| formula | space group | method | CBM effective mass [m₀] |
|---|---|---|---|
| ordered AgI$_{0.5}$Br$_{0.5}$ | Cmc2$_{1}$, no. 36 | ML-r2SCAN | 0.246 |
| LaTiPt$_{2}$Sb$_{2}$ | I$\bar{4}$2d, no. 122 | ML-r2SCAN | 1.59 |
| Mg$_{10}$Ti$_{3}$Mn$_{6}$Fe$_{5}$O$_{36}$ | P1, no. 1 | ML-r2SCAN+U | 4.3 |
| SnGeAu$_{2}$Se$_{4}$ | P$\bar{1}$, no. 2 | ML-r2SCAN | 0.42 |
| Rb2YGaCl6 | R-3 | ML-r2SCAN+rVV10 | 1.20 |
| Te$_{2}$SO$_{9}$ | Cmcm, no. 63 | ML-r2SCAN+rVV10 | 0.54 |
| In$_{3}$Ir(BO$_{3}$)$_{4}$ | P$\bar{1}$, no. 2 | ML-r2SCAN | 0.59 |
| Sc2ZnNiBi2Pt2O12 | P21/c | ML-r2SCAN | 1.44 |
| InGa$_{3}$Se$_{5}$ | P1, no. 1 | ML-r2SCAN | 0.60 |
| C28H14Br10N4 | P-1 | ML-r2SCAN+rVV10 | 5.3 |
| NiPtS3 | R-3 | ML-r2SCAN+U | 1.14 |
| C$_{33}$H$_{34}$BLiN$_{2}$O$_{6}$ | P1, no. 1 | ML-r2SCAN+rVV10 | 10.0 |
| SrSmErB$_{4}$O$_{10}$ | C2/m, no. 12 | ML-r2SCAN | 0.96 |
| C$_{11}$H$_{20}$N$_{2}$O$_{3}$ | P1, no. 1 | ML-r2SCAN+rVV10 | 6.6 |
| CsNaHfS$_{3}$ | Cmcm, no. 63 | ML-r2SCAN+rVV10 | 0.75 |
| Rb$_{2}$PoO$_{3}$ | P321, no. 150 | ML-r2SCAN+rVV10 | 1.43 |
| BiAuSe$_{2}$ | R$\bar{3}$m, no. 166 | ML-r2SCAN+rVV10 | 0.233 |
| Cs$_{2}$SnGeS$_{4}$ | P2$_{1}$/c, no. 14 | ML-r2SCAN+rVV10 | 1.24 |
| glaserite-type Na$_{2}$BaMg(PO$_{4}$)$_{2}$ | P$\bar{3}$m1, no. 164 | ML-r2SCAN | 0.47 |
| Fr$_{6}$Ti$_{2}$Tl$_{7}$Ir$_{3}$F$_{30}$ | Fm$\bar{3}$m, no. 225 | ML-r2SCAN | 14.7 |
| Ca$_{4}$ZrGeO$_{8}$ | R3, no. 146 | ML-r2SCAN | 0.59 |
| Cs4K2Ag3Sb3 | C2/c | ML-r2SCAN+rVV10 | 0.46 |
| B$_{2}$NiMnO$_{6}$ | P2$_{1}$/c, no. 14 | ML-r2SCAN+U | 5.5 |
| Ca$_{8}$Al$_{3}$Sb$_{5}$Te$_{2}$S$_{18}$ | C2, no. 5 | ML-r2SCAN+rVV10 | 0.59 |
| Mg$_{7}$Cu$_{3}$O$_{10}$ | Pmmn, no. 59 | ML-r2SCAN, without spin-orbit coupling, over all directions | 3.8 |
| Mo2OF3 | Cmcm | ML-r2SCAN+U | 1.05 |
| Ta$_{2}$W$_{2}$O$_{11}$ | R$\bar{3}$m, no. 166 | ML-r2SCAN+rVV10 | 0.79 |
| C5H4BrClPdN | P21/c | ML-r2SCAN+rVV10 | 7.4 |
| Tl$_{4}$CdSBr$_{4}$Cl$_{4}$ | Cmmm, no. 65 | ML-r2SCAN+rVV10 | 0.88 |
| MnCu4Sb3Ir4S16 | P-42c | ML-r2SCAN | 1.34 |
| ScInAl$_{2}$O$_{6}$ | P4/n, no. 85 | ML-r2SCAN | 0.45 |
| Ni$_{7}$Zn$_{3}$O$_{10}$ | Pmmn, no. 59 | ML-r2SCAN, without spin-orbit coupling, over all directions | 0.34 |